A fitted model's guesses (not first-principles results)

ML-r²SCAN run on monoclinic LaMn9Ag4P15 (Pm) finished: ρ(300 K) = 125 micro-ohm cm
ML-r²SCAN run on orthorhombic La2MgN (Cmcm) finished: compression modulus = 51.6 GPa
ML-r²SCAN run on TiMnCoGe (F-43m) finished: hole eff. mass = 0.52 m_0
ML-r²SCAN+U run on orthorhombic Mg6Sc2O9 (C2221) finished: compression modulus = 158 GPa
ML-HSE06 run on AlAgO2 (I41/amd) finished: estimated E_gap = 2.14 eV
ML-r²SCAN+rVV10 run on (101) orthorhombic NaCaMgSbO surface (Pmmm) finished: E_vac − E_VBM = 2.99 eV
ML-r²SCAN with HSE06 band edges run on AuIn2/6H-SiC(0001) Schottky junction (remark: this method failed a lab check) finished: barrier height ΦBn = 1.12 eV
ML-r²SCAN run on (001) tetragonal Li2CuScO4 surface (I-4m2) finished: E_vac − E_VBM = 5.18 eV
ML-r²SCAN with HSE06's shift run on amorphous 85.2Nb2O5·14.8HfO2 (remark: a learned potential made the glass; this method failed a lab check) finished: estimated band gap energy by the Tauc method = 4.16 eV
ML-r²SCAN+rVV10 with HSE06 band edges run on tetragonal Cu2MgSiTe4 (I-42m), protactinium atom occupying a magnesium lattice site (remark: further charges may be stable) finished: (+/0) CTL above the VBM = 1.00 eV
ML-HSE06 run on Sc5As3P2O20 (P1), interstitial H (remark: further charges may be stable) finished: (+/0) CTL above the VBM = 3.82 eV
ML-r²SCAN run on rhombohedral RaHfN2 (R-3m) finished: formation enthalpy = -1.21 eV/atom
ML-HSE06+SOC run on interface of InAsP (68.75% P) with In0.1875Al0.8125As0.625Sb0.375, strained to InP (001) (remark: this method failed a lab check) finished: barrier height for holes going from InAs0.3125P0.6875 to In0.1875Al0.8125As0.625Sb0.375 = -0.27 eV
ML-r²SCAN, quasi-harmonic to first order run on tetragonal K2BeGeO4 (I-4) finished: direction-averaged linear expansion coefficient αL(300 K) computed with the r2SCAN functional = 13.6 ppm/°C
an ML model of the study of adsorption in HSE06+D4 (starting from r²SCAN's structures) run on Mg4Nb6Mo6Ge2C9 (C2/m), (001) surface finished: energy change on hydrogen adsorption using the HSE06 hybrid functional with Grimme's D4 dispersion = -0.34 eV
ML-r²SCAN+rVV10 run on rhombohedral Ga2PbCl6 (R3) finished: estimated E_gap = 3.81 eV
ML-r²SCAN run on tetragonal NaCoPtO4 (P42/m), evaluated at temperature T = 300 K finished: monoisotopic lattice thermal conductivity = 22.0 W m⁻¹ K⁻¹
ML-r²SCAN+rVV10 run on Os(0001) on PbF2(111) (fluorite structure) (remark: this method failed a lab check) finished: ideal work of separation (W_sep) = 0.90 J/m²
ML-HSE06 run on CsNa2N3 (Pnma), interstitial H (remark: further charges may be stable) finished: (+/0) CTL above the VBM = 0.86 eV
ML-r²SCAN run on BeZr gate electrode on a-Al2O3, with 2 O/nm² at the interface (remark: a learned potential made the glass; this method failed a lab check) finished: effective work function = 3.61 eV
ML-r²SCAN run on Zr2VSn2 (Immm) finished: formation enthalpy = -0.42 eV/atom
ML-r²SCAN+rVV10 with HSE06 band edges run on antifluorite K2Te(111)/half-Heusler ZrCoBi(100) heterojunction finished: barrier height for holes going from K2Te to ZrCoBi = -2.05 eV
ML-HSE06 run on tetragonal SmSn2O4Br (P4/mmm) finished: electronic part of the relative permittivity (εel) = 4.87
ML-r²SCAN+rVV10 with HSE06 band edges run on Sb(0001) in contact with Sr-terminated SrSnO3(010) finished: barrier height ΦBn = 1.47 eV